Estimated by a model fitted to DFT

compound	theory	remark	ideal work of separation [J m⁻²]
Nb$_{2}$C(201) [Pnma]/Hf$_{5}$Ge$_{3}$(10$\bar{1}$1) [P6$_{3}$/mcm] interface	ML-estimated r2SCAN+rVV10	-	4.11
ErAs(100) [Fm$\bar{3}$m]/RuAl(110) [Pm$\bar{3}$m] interface	ML-estimated r2SCAN+rVV10	-	2.42
Nb$_{3}$Au(111) [Pm$\bar{3}$n]/Cu$_{2}$ZnSiS$_{4}$(010) [Pmn2$_{1}$] interface	ML-estimated r2SCAN+rVV10	this method failed a lab check: work of separation	2.09
Pd$_{4}$Se(001) [P$\bar{4}$2$_{1}$c]/BiAlO$_{3}$(11$\bar{2}$0) [R3c] interface	ML-estimated r2SCAN+rVV10	this method failed a lab check: work of separation	1.61
Ca$_{4}$Sb$_{2}$O(001) [I4/mmm]/MgWO$_{4}$(11$\bar{1}$) [P2/c] interface	ML-estimated r2SCAN+rVV10	-	0.62
Ta$_{2}$Ni(110) [I4/mcm]/In$_{2}$Si$_{2}$O$_{7}$(010) [C2/m] interface	ML-estimated r2SCAN+rVV10	this method failed a lab check: work of separation	3.71
AlF$_{3}$(10$\bar{1}$4) [R$\bar{3}$c]/MgAl$_{2}$O$_{4}$(110) [Fd$\bar{3}$m] interface	ML-estimated r2SCAN+rVV10	-	1.48
Pb(111) [Fm$\bar{3}$m]/BaSe$_{3}$(001) [P$\bar{4}$2$_{1}$m] interface	ML-estimated r2SCAN+rVV10	this method failed a lab check: work of separation	0.53
W(110) on a MgF$_{2}$(100) substrate	ML-estimated r2SCAN+rVV10	this method failed a lab check: a work of adhesion's change between two substrates	0.65
Pb(111) on Zr-ended ZrB2(0001) (aluminium diboride structure)	ML-estimated r2SCAN+rVV10	this method has passed no lab check, and failed one on pairs that react	2.59
Zr$_{3}$O(10$\bar{1}$1) [R$\bar{3}$c]/Na(110) [Im$\bar{3}$m] interface	ML-estimated r2SCAN+rVV10	-	1.07
GeO$_{2}$(10$\bar{1}$1) [P3$_{1}$21]/FeSe$_{2}$(010) [Pnnm] interface	ML-estimated r2SCAN+rVV10	-	0.74